Machine-learning estimates, not calculations

[ML-predicted r²SCAN+rVV10] rutile-type silica(100)–rhodium(111) interface (remark: this method failed a lab check: a work of adhesion's change between two substrates): reversible work per unit area to separate the interface into two free surfaces = 0.43 J/m2
[ML-predicted r²SCAN+rVV10] cubic carbon(100) on rubidium tetrafluoroaluminate (001): work per unit area to separate the interface into two free surfaces = 0.23 J/m2
[ML-predicted r²SCAN+rVV10] R3m NiS(11-20) on Fd-3m YRh2(100): work per unit area to separate the interface into two free surfaces = 3.35 J/m2
[ML-predicted r²SCAN+rVV10] PrCd(100) on Pt₃Ge(112): work per unit area to separate the interface into two free surfaces = 4.01 J/m2
[ML-predicted r²SCAN+rVV10] strontium orthotitanate (001) on copper zinc germanium sulfide (001): work per unit area to separate the interface into two free surfaces = 0.94 J/m2
[ML-predicted r²SCAN+rVV10] chrome carbide (001) on erbium oxyselenide (0001) (remark: this method failed a lab check: work of separation): work per unit area to separate the interface into two free surfaces = 2.05 J/m2
[ML-predicted r²SCAN+rVV10] Nb₄AlC₃(0001) on TaRu(101): work per unit area to separate the interface into two free surfaces = 4.66 J/m2
[ML-predicted r²SCAN+rVV10] Mn₃Ga(001) on TmTl(111): work per unit area to separate the interface into two free surfaces = 2.33 J/m2
[ML-predicted r²SCAN+rVV10] LaPt₂(100) on lead sulfide (100) (remark: this method failed a lab check: work of separation): work per unit area to separate the interface into two free surfaces = 1.45 J/m2
[ML-predicted r²SCAN+rVV10] molybdenum(100) on SrSn(111): work per unit area to separate the interface into two free surfaces = 2.18 J/m2
[ML-predicted r²SCAN+rVV10] BaMoO₃(110) on YPt₃(110): work per unit area to separate the interface into two free surfaces = 2.74 J/m2
[ML-predicted r²SCAN+rVV10] hexagonal cobalt(0001) on strontium orthovanadate (0001) (remark: this method failed a lab check: work of separation): work per unit area to separate the interface into two free surfaces = 0.59 J/m2
[ML-predicted r²SCAN+rVV10] niobium diantimonide (10-1) on Ni₃Sn₄(20-1): work per unit area to separate the interface into two free surfaces = 1.36 J/m2
[ML-predicted r²SCAN+rVV10] Pm-3m HfIr3(100) on R-3m B6P(01-12) (remark: this method failed a lab check: work of separation): work per unit area to separate the interface into two free surfaces = 4.52 J/m2
[ML-predicted r²SCAN+rVV10] TaN-terminated ditantalum nitride (10−11)–cerium(001) interface (remark: this method has passed no lab check, and failed one on pairs that react): reversible work per unit area to separate the interface into two free surfaces = 3.08 J/m2
[ML-predicted r²SCAN+rVV10] ruthenium dioxide (110) on silver thiophosphate (010) (remark: this method failed a lab check: work of separation): work per unit area to separate the interface into two free surfaces = 0.93 J/m2
[ML-predicted r²SCAN+rVV10] monoclinic gallium oxide (100) on Ba₃In₂O₆(001): work per unit area to separate the interface into two free surfaces = 0.85 J/m2
[ML-predicted r²SCAN+rVV10] Cu₃Au(100) on ruthenium(10-10): work per unit area to separate the interface into two free surfaces = 4.08 J/m2
[ML-predicted r²SCAN+rVV10] magnesium oxide (100) on CaGe₂O₅(100): work per unit area to separate the interface into two free surfaces = 0.6 J/m2
[ML-predicted r²SCAN+rVV10] zirconium(0001) on zirconium monosilicide (010): work per unit area to separate the interface into two free surfaces = 3.54 J/m2
[ML-predicted r²SCAN+rVV10] Ta₂AlC(0001) on Ti₈C₅(0001): work per unit area to separate the interface into two free surfaces = 6.29 J/m2
[ML-predicted r²SCAN+rVV10] LuMg(110) on cadmium fluoride (110) (remark: this method failed a lab check: work of separation): work per unit area to separate the interface into two free surfaces = 3.6 J/m2
[ML-predicted r²SCAN+rVV10] YMg(111) on tantalum(100): work per unit area to separate the interface into two free surfaces = 2.57 J/m2
[ML-predicted r²SCAN+rVV10] bcc tungsten(110) on pentamolybdenum trisilicide (101): work per unit area to separate the interface into two free surfaces = 4.87 J/m2